# Learned estimates of DFT results for materials that may not exist (not first-principles results)

- Immm Li2PdO2(001) on Pnma YCuS2(100): ML-r2SCAN+rVV10 (remark: this method failed a lab check) work of separation 0.7 J m⁻²
- C2/m TaTe2(20-1) on P63/mmc Cr2AlC(0001): ML-r2SCAN+rVV10 (remark: this method failed a lab check) work of separation 2.1 J m⁻²